Formula, Space group, Functional, Static relative permittivity
Ba8Hf7Ge2O27, P42/mnm, ML-r²SCANh, 30.2
K2GeO2N2H4, No. 14, ML-r2SCAN, 6.40
Rb4CdV5O15F, P4, ML-r2SCAN, 10.3
MnMg14AlSe16, Pmmm, ML-r2SCAN, 17.7
ordered Mg0.25Hg0.25Cd0.5S, No. 121, ML-r²SCAN and r²SCAN+rVV10, 9.9
WMnRa2O6, No. 225, ML-r²SCAN+U and PBEsol+U, 29.2
Ga2Ca3N4, No. 12, ML-r2SCAN, 15.6
Cu4CaTeSO6, No. 8, ML-r2SCAN, 12.4
TlCuZn2As2S6, I-42m, ML-r2SCAN, 15.5
Ca2Si3S4O4, P21/c, ML-HSE06, 8.8
BeZnCu4Si2S8, P1, ML-r²SCANh, 8.3
La4Ca3O9, No. 146, ML-r2SCAN, 24.0